Neural-network predictions for real and hypothetical materials (not calculations).

When hafnium silicate covered by W$_3$Cu is calculated with ML-r2SCAN (remark: a learned potential made the glass), the unrelaxed W$_{sep}$ is 1.4 J m⁻². When a neutral vacancy on the tantalum sublattice (V$_\text{Ta}$) in Ta-Au compound TaAu (Pmma) (Ta-rich growth conditions) is calculated with ML-r2SCAN, the formation enthalpy is 1.8 eV.